Estimates for ideal, clean interfaces

tetragonal copper cadmium germanium selenide (001) with a cubic zinc gallate (100) overlayer / ML-predicted r²SCAN+rVV10 / work of separation 1 J/m²
tetragonal CaGeN2 (110) with a tetragonal pentatantalum trisilicide (110) overlayer / ML-predicted r²SCAN+rVV10 (remark: this method failed a lab check: work of separation) / work of separation 2.9 J/m²
hexagonal gallium nitride (10-10) with a rhombohedral Pt3Te4 (0001) overlayer / ML-predicted r²SCAN+rVV10 (remark: this method failed a lab check: work of separation) / work of separation 0.6 J/m²
Fd-3m LuRh2(100) on P63/mcm Ti5Si3(0001) / ML-predicted r²SCAN+rVV10 / work of separation 4.7 J/m²
tetragonal copper gallium diselenide (110) with a cubic lithium fluoride (100) overlayer / ML-predicted r²SCAN+rVV10 / work of separation 0.2 J/m²
P6422 TaSi2(10-11) on Pnnm InS(010) / ML-predicted r²SCAN+rVV10 (remark: this method failed a lab check: work of separation) / work of separation 1.7 J/m²
Cmcm HfGe2(010) on R-3c Al2O3(11-23) / ML-predicted r²SCAN+rVV10 (remark: this method failed a lab check: work of separation) / work of separation 1.6 J/m²
rhombohedral BiAlO3 (11-20) with a tetragonal titanium hydride (112) overlayer / ML-predicted r²SCAN+rVV10 (remark: this method failed a lab check: work of separation) / work of separation 2.3 J/m²
orthorhombic CaAg (010) with a hexagonal palladium monotelluride (10-10) overlayer / ML-predicted r²SCAN+rVV10 / work of separation 1.7 J/m²
Ir(111) on LiYF4(101) (scheelite structure) / ML-predicted r²SCAN+rVV10 (remark: this method failed a lab check: a work of adhesion's change between two substrates) / work of separation 0.6 J/m²
cubic thorium dioxide (111) with a monoclinic CuAl (10-1) overlayer / ML-predicted r²SCAN+rVV10 (remark: this method failed a lab check: work of separation) / work of separation 1.1 J/m²
cadmium (0001)–cobalt monosilicide (001) (FeSi structure) interface / ML-predicted r²SCAN+rVV10 (remark: this method has passed no lab check, and failed one on pairs that react) / work of separation 1.7 J/m²
hexagonal AuSn (10-11) with a cubic aluminum (110) overlayer / ML-predicted r²SCAN+rVV10 / work of separation 1.9 J/m²
tetragonal InGaAs2 (112) [zincblende (110)] with a cubic cesium lead bromide (110) overlayer / ML-predicted r²SCAN+rVV10 / work of separation 0.5 J/m²
cubic cesium tellurium chloride (111) with a tetragonal calcium chromate (100) overlayer / ML-predicted r²SCAN+rVV10 / work of separation 0.4 J/m²
cubic trivanadium silicide (100) with a cubic yttrium dihydride (111) overlayer / ML-predicted r²SCAN+rVV10 / work of separation 2.4 J/m²
cobalt aluminide (110)–aluminum nitride (10−10) (wurtzite structure) interface / ML-predicted r²SCAN+rVV10 (remark: this method failed its lab check) / work of separation 2.3 J/m²
P42/nmc HfO2(001) on F-43m LiZnN(100) / ML-predicted r²SCAN+rVV10 / work of separation 0.9 J/m²
rhombohedral Zr3O (10-11) with a cubic V3Sn (100) overlayer / ML-predicted r²SCAN+rVV10 / work of separation 3.5 J/m²
orthorhombic V2MoO8 (010) with a trigonal Ge2As2Te5 (0001) overlayer / ML-predicted r²SCAN+rVV10 / work of separation 0.4 J/m²
trigonal silver subfluoride (01-11) with a cubic yttrium dihydride (111) overlayer / ML-predicted r²SCAN+rVV10 / work of separation 2.5 J/m²
tetragonal SmSF (001) with a monoclinic CuAl (001) overlayer / ML-predicted r²SCAN+rVV10 (remark: this method failed a lab check: work of separation) / work of separation 1.3 J/m²
rhombohedral Pt3Te4 (0001) with an orthorhombic Cu3Sn (100) overlayer / ML-predicted r²SCAN+rVV10 / work of separation 0.8 J/m²
cubic rhodium silicide (100) with a tetragonal hafnium dihydride (112) overlayer / ML-predicted r²SCAN+rVV10 / work of separation 2.6 J/m²
C2/m Pt3Si(11-1) on I4/mcm TiSb2(112) / ML-predicted r²SCAN+rVV10 / work of separation 2.6 J/m²
cubic yttrium phosphide (100) with a cubic Ti3AlN (100) overlayer / ML-predicted r²SCAN+rVV10 / work of separation 2.7 J/m²
tetragonal tin (101) with an orthorhombic nickel monosilicide (001) overlayer / ML-predicted r²SCAN+rVV10 / work of separation 1.7 J/m²
rhombohedral thallium antimony telluride (10-14) with a tetragonal dititanium nitride (111) overlayer / ML-predicted r²SCAN+rVV10 (remark: this method failed a lab check: work of separation) / work of separation 2.6 J/m²
hexagonal titanium monoselenide (10-10) with a cubic tantalum carbide (100) overlayer / ML-predicted r²SCAN+rVV10 / work of separation 0.8 J/m²
Pm-3m SmRh(111) on F-43m BN(111)B / ML-predicted r²SCAN+rVV10 (remark: this method failed a lab check: work of separation) / work of separation 3.5 J/m²
cubic barium fluoride (110) with a cubic lead sulfide (100) overlayer / ML-predicted r²SCAN+rVV10 / work of separation 0.5 J/m²
tetragonal Ca4P2O (001) with a tetragonal tantalum phosphide (001) overlayer / ML-predicted r²SCAN+rVV10 (remark: this method failed a lab check: work of separation) / work of separation 1.8 J/m²